Approximate values from a learned model for known or invented materials (not first-principles results).

* MnPdAu intermetallic (No. 107): ML-r2SCAN estimated band gap Eg 0.00 eV
* Rb4CuCdPb2 intermetallic (No. 12): ML-r2SCAN estimated band gap Eg 0.14 eV
* scandium neodymium nitride Sc4NdN4 (No. 12): ML-r²SCAN+rVV10 (remark: 4f levels left out) estimated band gap Eg 0.00 eV
* CuGePS (No. 29): ML-vdW-DF-cx estimated band gap Eg 0.39 eV
* AgSbS2 (No. 148): ML-r²SCAN+rVV10 estimated band gap Eg 1.47 eV
* RhPtSn4 intermetallic (No. 123): ML-r2SCAN estimated band gap Eg 0.00 eV
* BaLaPd2 intermetallic (No. 59): ML-r2SCAN estimated band gap Eg 0.00 eV
* ordered TaGe1.5Si0.5 (No. 151): ML-r2SCAN estimated band gap Eg 0.00 eV
* scandium manganese gadolinium oxide Sc4MnGd4O3 (No. 164): ML-r2SCAN estimated band gap Eg 0.00 eV
* SbNiO3 (No. 14): ML-r2SCAN estimated band gap Eg 1.39 eV
* Sr(HSeO3)2 (No. 2): ML-r²SCAN+rVV10 estimated band gap Eg 4.79 eV
* cesium silver bismuth antimonide Cs4Ag2BiSb (No. 38): ML-r²SCAN+rVV10 estimated band gap Eg 1.30 eV
* C4H8Br2CuAs2O4 (C2/c): ML-r²SCAN+rVV10 estimated band gap Eg 1.50 eV
* In2Tl2Al4N2H16Te7 (No. 15): ML-r²SCAN+rVV10 estimated band gap Eg 1.85 eV
* potassium niobium oxide KNb2O5 (No. 63): ML-r2SCAN estimated band gap Eg 0.00 eV
* ordered Rb1.5Na0.5RuO4 (No. 164): ML-r2SCAN estimated band gap Eg 1.24 eV